Properties predicted by machine learning for materials that may not exist (not first-principles results).

| compound | space group | case | functional | remark | result |
|---|---|---|---|---|---|
| amorphous As60Al27Y13 oxynitride with 20% N | - | - | an ML model of a learned potential | - | ρ 4.03 g/cm^3 |
| SmIr<sub>2</sub>Ge<sub>2</sub> | #129 | - | ML-r²SCAN | - | unscreened plasma frequency 4.01 eV |
| B<sub>2</sub>Hg<sub>3</sub>Ga<sub>2</sub>Se<sub>2</sub>Cl<sub>6</sub> | P-1 | (0 0 1) surface | ML-r²SCAN | - | VBM depth below vacuum 6.25 eV |
| Sb (01-12)–monolayer MoTe<sub>2</sub> interface | - | - | ML-r2SCAN+rVV10 | - | unrelaxed work of adhesion 0.37 J m⁻² |
| film of Ta<sub>2</sub>C on Si (111) | - | - | ML-r²SCAN | - | specific interface energy γ<sub>i</sub> 1.21 J m⁻² |
| β-Al0.5Ga1.5O3/β-Al1.25In0.5Ga0.25O3 on β-Ga2O3(001) | - | - | an ML model of a dielectric-dependent hybrid + spin-orbit coupling | this method failed a lab check | E<sub>c</sub>(β-Al<sub>1.25</sub>In<sub>0.5</sub>Ga<sub>0.25</sub>O<sub>3</sub>) - E<sub>c</sub>(β-Al<sub>0.5</sub>Ga<sub>1.5</sub>O<sub>3</sub>) 0.07 eV |
| SnMn<sub>3</sub>C | Pm-3m | (1 0 0) surface | an ML model of the study of adsorption in HSE06+D4 (starting from r2SCAN's structures) | - | hydrogen adsorption energy E<sub>ads</sub> at the HSE06-D4 level -0.39 eV |
| Au (110)–monolayer ZrS<sub>2</sub> interface | - | - | ML-r2SCAN+rVV10 | - | unrelaxed work of adhesion 0.82 J m⁻² |
| FeAgI<sub>4</sub> | I-4 | (1 0 0) surface | ML-r²SCAN | - | VBM depth below vacuum 6.36 eV |
| Pd (110)–monolayer GaTe interface | - | - | ML-r2SCAN+rVV10 with HSE06 band edges | this method failed a lab check | n-type Schottky barrier height 0.98 eV |
| K2TeO4 | I4/mmm | (100) surface | ML-r²SCAN | - | VBM depth below vacuum 4.74 eV |
| Ca<sub>2</sub>As<sub>2</sub>O<sub>7</sub> | C2/m | - | ML-r²SCAN | - | m<sub>h</sub>* 3.6 m₀ |
| film of crystalline W<sub>3</sub>ZrN<sub>4</sub> on a-HfO<sub>2</sub> | - | - | ML-r²SCAN | a learned potential made the glass | unrelaxed W<sub>sep</sub> 1.50 J m⁻² |
| YTe3As2Se3 | Cc | (11-2) surface | ML-r²SCAN | - | specific surface energy 0.15 J m⁻² |
| ZrSi2-type HfGe<sub>2</sub> | - | Ge vacancy migration, path: the easiest | ML-r2SCAN on a learned potential's paths | - | migration barrier 0.26 eV |
| LaYO<sub>3</sub> | Pnma | (0 0 1) surface, from the bulk band edges | ML-r²SCAN | - | VBM depth below vacuum 5.35 eV |
| ordered AlSb<sub>0.125</sub>P<sub>0.875</sub> | F-43m | Si incorporated on the Sb sublattice | an ML model of the study of a defect (r2SCAN, against HSE06's band edges, with one trapped carrier's self-interaction removed) | further charges may be stable | defect formation energy for a midgap Fermi level, minimized over the allowed atomic chemical potentials 0.54 eV |
| VHf | Cmmm | (0 1 0) surface | an ML model of the study of adsorption in HSE06+D4 (starting from r2SCAN's structures) | - | OH adsorption energy (HSE06+D4) -2.43 eV |
| Ca2Bi2O5 | P21/c | at 300 K | ML-r²SCAN | - | κ<sub>L</sub> (isotopically pure) 1.88 W/mK |
| La2OCl4 | P21/m | (100) surface, from the bulk band edges | ML-HSE06 | - | VBM depth below vacuum 8.23 eV |
| Pb<sub>2</sub>BaSb<sub>2</sub> | R-3m | - | ML-vdW-DF3-opt2 | - | predicted band gap 0.00 eV |
| Al (001)–SiO<sub>2</sub> (111) (α-cristobalite type) interface | - | - | ML-r2SCAN+rVV10 with HSE06 band edges | - | n-type Schottky barrier height 4.20 eV |
| amorphous Ti51Si44H5 at 2.712 g/cm³ | - | - | ML-r²SCAN | a learned potential made the glass | static dielectric constant ε<sub>0</sub> 17.6 |
| AlN | P42/mnm | Ti on Al's site | ML-r2SCAN with HSE06 band edges | further charges may be stable | (1+/0) CTL above the VBM 3.63 eV |
| W<sub>15</sub>OsSc<sub>16</sub>N<sub>48</sub> | P1 | - | ML-r²SCAN | - | elastic shear modulus 77 GPa |
| Mn | Fm-3m | Mn migration by the vacancy mechanism, path: the easiest | ML-r2SCAN on a learned potential's paths | - | migration barrier 0.70 eV |
| Al<sub>3</sub>Mg<sub>7</sub>Ca<sub>2</sub>P<sub>9</sub> | P6<sub>3</sub> | - | ML-optB86b-vdW | - | E<sub>f</sub> -0.78 eV per atom |
| BiRhTi<sub>6</sub> | Pm-3 | - | ML-r²SCAN | - | elastic shear modulus 47.9 GPa |
| amorphous SiO<sub>2</sub>–HfO<sub>2</sub> dielectric stack incorporating a layer of Ba–Sr–O with cation fractions of 50% Ba and 50% Sr | - | - | ML-r²SCAN | a learned potential made the glass; this method failed a lab check; the HfO2 is largely crystalline | threshold-voltage change (ΔV<sub>TH</sub>) -1.289 V |
| Cu | Fm-3m | dilute Ir solute | ML-r²SCAN | - | impurity solution energy relative to its pure element 0.34 eV |
| Lu<sub>2</sub>O<sub>2</sub>Te | Pnma | - | ML-r²SCAN | - | average electron effective mass 1.51 m₀ |
| Pd<sub>2</sub>Fe<sub>2</sub>Ni<sub>4</sub>Si | I4mm | (1 1 0) surface | ML-r²SCAN | - | specific surface energy 1.94 J m⁻² |